# Output of a DFT surrogate for known or invented materials (not calculations)

compound; symmetry; functional; effective mass of electrons [m_0]
Cs2Zn3WO7; P1, triclinic; ML-r2SCAN+rVV10; 0.68
In3VO7; Cmcm, orthorhombic; ML-r2SCAN+U; 1.44
C12H9Br3N2Zn; P-1, triclinic; ML-r2SCAN+rVV10; 6.7
Ca6ThO8; Fm-3m, cubic; ML-r²SCAN; 0.63
BaCeKTe2Se; Cmcm, orthorhombic; ML-r2SCAN+rVV10; 2.01
Ca3Ge2Si(BO3)6; P-1, triclinic; ML-r²SCAN; 0.68
C14H13Br2NO3; P-1, triclinic; ML-r2SCAN+rVV10; 7.5
Rb4PbO4; P-1, triclinic; ML-r²SCAN; 0.51
Li5InS4; Pmmn; ML-r2SCAN+rVV10; 0.46
Ca2InFeO5; Pbcm, orthorhombic; ML-r2SCAN+U; 4.5
CsBi2Cl7; R-3m, rhombohedral; ML-r2SCAN+rVV10; 0.64
Tl2CaSnCl6; R3, rhombohedral; ML-r2SCAN+rVV10; 1.09